Estimates for ideal, clean interfaces

estimated r2SCAN+rVV10 predicts that Im-3m Li(110) on P41212 Ti5Si4(001) has an ideal work of separation of 2.03 J/m2.
estimated r2SCAN+rVV10 predicts that orthorhombic BaB2Se6(001) on cubic BaO(100) has an ideal work of separation of 0.34 J/m2.
estimated r2SCAN+rVV10 gives hexagonal TiB2(10-12) on tetragonal Pt2Si(100) an ideal work of separation of 3.58 J/m2.
estimated r2SCAN+rVV10 gives P6/mmm NbB2(0001) on Pnnm FeP2(101) (remark: this method failed a lab check: work of separation) an ideal work of separation of 4.61 J/m2.